According to ML-r²SCAN, PbZn(BO3)2 in P2_1/c has a phonon cut-off frequency ν_max of 1377 1/cm.

According to ML-r2SCAN+U, In2BeMnO6 in P2_1/c has a phonon cut-off frequency ν_max of 823 1/cm.

According to ML-r2SCAN+U, MnZrCl6 in Pmn21 has a phonon cut-off frequency ν_max of 358 1/cm.

At the ML-r²SCAN level, Li4Ga3AlGe4 in P1 shows a phonon cut-off frequency ν_max of 379 1/cm.

According to ML-r2SCAN+U, orthorhombic NH4MnF3 perovskite has a phonon cut-off frequency ν_max of 3571 1/cm.

At the ML-r2SCAN+rVV10 level, Cd4SnGe3Se12 in P21 shows a phonon cut-off frequency ν_max of 310 1/cm.

At the ML-r²SCAN level, AlGe3As5 in P2_12_12_1 shows a phonon cut-off frequency ν_max of 380 1/cm.

At the ML-r²SCAN level, Ca3Au2 in R-3 shows a phonon cut-off frequency ν_max of 193 1/cm.

At the ML-r2SCAN+rVV10 level, BeHgTeSe in I2_12_12_1 shows a phonon cut-off frequency ν_max of 500 1/cm.

According to ML-r²SCAN, LaFe2Nb2 in P4/mbm has a phonon cut-off frequency ν_max of 254 1/cm.

According to ML-r²SCAN, TmAuS2 in Pnma has a phonon cut-off frequency ν_max of 376 1/cm.

According to ML-r²SCAN, Ac12Y4In3AuN20 in P4_3 has a phonon cut-off frequency ν_max of 618 1/cm.

At the ML-r²SCAN level, HfZr3Co2 in P1 shows a phonon cut-off frequency ν_max of 238 1/cm.

At the ML-r²SCAN level, Np2Sc2NiSe3 in Cmmm shows a phonon cut-off frequency ν_max of 257 1/cm.

According to ML-r²SCAN, KH2C10Se8S4 in P-1 has a phonon cut-off frequency ν_max of 2220 1/cm.

According to ML-r²SCAN, Na2ThMoO6 in Cmc21 has a phonon cut-off frequency ν_max of 940 1/cm.

According to ML-r²SCAN, Li5AsBr2 in Immm has a phonon cut-off frequency ν_max of 479 1/cm.

At the ML-r²SCAN level, SrCu2TiS4 in I222 shows a phonon cut-off frequency ν_max of 439 1/cm.

According to ML-r²SCAN, MgLaInS4 in Imma has a phonon cut-off frequency ν_max of 371 1/cm.

At the ML-r²SCAN level, Zn2RhSbO6 in P312 shows a phonon cut-off frequency ν_max of 708 1/cm.

At the ML-r2SCAN+U level, Sr8Mg2Ru2O13 in C2/m shows a phonon cut-off frequency ν_max of 663 1/cm.

According to ML-r²SCAN, TiRu3 in P-6m2 has a phonon cut-off frequency ν_max of 287 1/cm.

According to ML-r2SCAN+U, W(AsO4)F in C2/c has a phonon cut-off frequency ν_max of 1008 1/cm.

At the ML-r2SCAN+rVV10 level, Tl2Se2 in P-62m shows a phonon cut-off frequency ν_max of 185 1/cm.

According to ML-r²SCAN, MgRu2O2(PO4)2 in P2_1/c has a phonon cut-off frequency ν_max of 1163 1/cm.

At the ML-r2SCAN+rVV10 level, ScTeCl in P6_3mc shows a phonon cut-off frequency ν_max of 316 1/cm.

According to ML-r2SCAN+U, Mg2NiTa2O8 in C2/c has a phonon cut-off frequency ν_max of 859 1/cm.

According to ML-r²SCAN, Sc6Sn6Se5S5 in Cmcm has a phonon cut-off frequency ν_max of 337 1/cm.

According to ML-r²SCAN, K2Se2O7 in C2/c has a phonon cut-off frequency ν_max of 979 1/cm.

At the ML-r²SCAN level, NaYP2S6 in Fdd2 shows a phonon cut-off frequency ν_max of 621 1/cm.

According to ML-r2SCAN+U, FeSb3O6 in Ia-3 has a phonon cut-off frequency ν_max of 685 1/cm.

At the ML-r²SCAN level, Li3YMgF8 in P-1 shows a phonon cut-off frequency ν_max of 619 1/cm.